Crystal, Theory, Remark, Work of separation per unit area [J/m^2]
"SnSe (111) (Cmcm)/cubic Si (110), fit 3", ML-r2SCAN+rVV10, this method failed a lab check, 1.30
Pm-3m Ni3Si(100) on P-3m1 SrMg2Sb2(10-11), ML-r2SCAN+rVV10, this method failed a lab check, 2.05
cubic CaTe (100)/cubic TaN (100), ML-r2SCAN+rVV10, this method failed a lab check, 0.76
cubic NiAl (110)/hexagonal Be (10-11), ML-r2SCAN+rVV10, this method failed a lab check, 3.06